Estimates for ideal, clean interfaces

| compound | theory | remark | result |
|---|---|---|---|
| Na(110) on AlF3(01−12) (rhombohedral trifluoride structure) | ML-r2SCAN+rVV10 | this method failed a lab check: a work of adhesion's change between two substrates | separation work 0.73 J/m^2 |
| film of orthorhombic Ti9Se2(010) on antiperovskite Ti3AlN(110) | ML-r2SCAN+rVV10 | - | ideal work of separation (W_sep) 3.2 J/m^2 |
| film of orthorhombic Ca3VN3(010) on delafossite CuCrO2(11-20) | ML-r2SCAN+rVV10 | - | ideal work of separation (W_sep) 1.89 J/m^2 |
| film of rock-salt NdTe(100) on cubic InAs(100) | ML-r2SCAN+rVV10 | this method failed a lab check: work of separation | ideal work of separation (W_sep) 1.18 J/m^2 |
| CuAu(101) on HfO2(210) (polar orthorhombic hafnia structure) | ML-r2SCAN+rVV10 | this method failed a lab check: a work of adhesion's change between two substrates | separation work 1.03 J/m^2 |
| film of cubic Co2MnSi(110) on α-Pt2Si(112) | ML-r2SCAN+rVV10 | - | ideal work of separation (W_sep) 3.96 J/m^2 |
| Fm-3m PbS(100) on Fm-3m BaF2(110) | ML-r2SCAN+rVV10 | - | ideal work of separation (W_sep) 0.54 J/m^2 |
| P63mc Ru7B3(10-10) on Im-3m Ra(110) | ML-r2SCAN+rVV10 | - | ideal work of separation (W_sep) 2.39 J/m^2 |
| film of tetragonal Mn3Ga(001) on rhombohedral MoS2(0001) | ML-r2SCAN+rVV10 | this method failed a lab check: work of separation | ideal work of separation (W_sep) 1.4 J/m^2 |
| film of cubic Co2MnSi(111) on orthorhombic Ru2Si(001) | ML-r2SCAN+rVV10 | - | ideal work of separation (W_sep) 4.4 J/m^2 |
| film of tetragonal Ti2N(111) on rhombohedral TlSbTe2(10-14) | ML-r2SCAN+rVV10 | this method failed a lab check: work of separation | ideal work of separation (W_sep) 2.61 J/m^2 |
| film of bcc Ta(110) on α-Pt2Si(101) | ML-r2SCAN+rVV10 | - | ideal work of separation (W_sep) 4.06 J/m^2 |